Machine-learning estimates, not calculations

When a film of orthorhombic PtGe2(110) on pyrite-type PdAs2(110) is calculated with ML-predicted r²SCAN+rVV10, the separation work is 1.93 J m⁻².
We ran ML-predicted r²SCAN+rVV10 on a film of antifluorite Ir2P(110) on tetragonal CuBSe2(101) (remark: this method failed a lab check: work of separation) and found that its separation work is 1.98 J m⁻².
When a film of cubic Na2Se(111) on rhombohedral RbHoSe2(10-14) is calculated with ML-predicted r²SCAN+rVV10, the separation work is 0.42 J m⁻².
We ran ML-predicted r²SCAN+rVV10 on a film of tetragonal Ba2Nb5O9(001) on tetragonal SrHBr(001) (remark: this method failed a lab check: work of separation) and found that its separation work is 0.59 J m⁻².